Rough figures, taken from calculations and perturbed at random

## w-AlN, Mg–Be complex (Mg_Al–Be_Al)
approximate HSE06 results
acceptor level (0/−) above Ev: 0.73 eV

## β-Ga2O3 in No. 12, Hf–C complex (Hf_Ga–C_O)
approximate HSE06 results
remark: the host may rearrange around C_O–Hf_Ga(+2)
double donor level (2+/+) above Ev: 1.71 eV

## rutile GeO2, N–F complex (N_O–F_O)
approximate HSE06 results
remark: F_O–N_O(+6) may not be converged; F_O–N_O(+4) may not be converged; the host may rearrange around F_O–N_O(+6)
transition level (6+/4+) above Ev: 0.27 eV

## zinc-blende BN, Si dopant on a B site (Si_B)
approximate HSE06 results
transition level (+/−) above Ev: 5.74 eV

## α-Al2O3 in No. 167, Ti–F complex (Ti_Al–F_O)
approximate HSE06 results
double donor level (2+/+) above Ev: 3.93 eV

## HfO2 in No. 29, La–F complex (La_Hf–F_O)
approximate HSE06 results
transition level (0/2−) above Ev: 5.38 eV

## zircon-type HfSiO4, P–La complex (P_Si–La_Hf)
approximate HSE06 results
transition level (0/2−) above Ev: 5.69 eV

## CaF2 in Fm-3m, Y on Ca's site next to interstitial F
approximate HSE06 results
remark: the host may rearrange around Y_Ca–F_i(-1)
acceptor level (0/−) above Ev: 9.45 eV